Surrogate-model predictions for real and hypothetical materials (not simulated directly):

cubic Fe(110)/cubic Rb2Te(111) Schottky contact by ML-r2SCAN+rVV10 with HSE06 band edges (remark: this method failed a lab check) -> φBn 0.28 eV
BeGaSnAs3 (space group C2) by ML-r2SCAN -> ε_inf 11.6
interface between VCoSi and CdTe(110) by ML-r2SCAN with HSE06 band edges (remark: this method failed a lab check) -> φBn 0.02 eV
In0.75Al0.25P0.75Sb0.25/Al0.375Ga0.625As on InP(001) by ML-HSE06 with spin–orbit coupling (remark: this method failed a lab check) -> band offset VBM(In0.75Al0.25P0.75Sb0.25) − VBM(Al0.375Ga0.625As) 0.02 eV
CdS/ZnS0.4375Te0.5625 on GaAs(110) by ML-HSE06 with spin–orbit coupling (remark: this method failed a lab check) -> band offset CBM(ZnS0.4375Te0.5625) − CBM(CdS) 1.04 eV
Lu(SeO3)Cl (space group No. 62) by ML-HSE06 -> ε_inf 3.08
Pt3Mg on an amorphous HfO2 substrate, with 7 interfacial O atoms per nm² by ML-r2SCAN (remark: a learned potential made the glass; this method failed a lab check) -> effective work function (EWF) 5.54 eV
CaSnO3–AgSb0.5Ta0.5O3 heterointerface, pseudomorphic on SrGeO3(001) by an ML model of a dielectric-dependent hybrid with spin–orbit coupling (remark: this method failed a lab check) -> band offset VBM(CaSnO3) − VBM(AgTa0.5Sb0.5O3) -1.08 eV
Ba3PbHf2O9 (space group No. 164), for T = 300 K by ML-r2SCAN -> κ_lat without phonon-isotope scattering 4.1 W/m·K
C17H20O2 (space group No. 2), Cl at the O position (Cl_O), at the chemical potential limit most favorable to the defect by ML-r2SCAN with HSE06 band edges (remark: further charges may be stable) -> defect formation energy E^f for a mid-gap Fermi level 1.61 eV
Cs2WO4 (space group Pnma) by ML-r2SCAN+rVV10 -> hole mass 11.2 mₑ
amorphous Ag17Sb26Te57 by ML-r2SCAN with HSE06's shift (remark: a learned potential made the glass; this method failed a lab check) -> estimated optical band gap (Tauc) 0.47 eV